formula	space group	system	theory	remark	result
Al2NiS4	P-3m1, no. 164	(0001) face	ML-r²SCAN+rVV10	-	ionization energy 4.96 eV
TiZn3 deposited on Si(110), with interfacial P	-	-	ML-r²SCAN with HSE06 band edges	this method failed a lab check	electron barrier 0.31 eV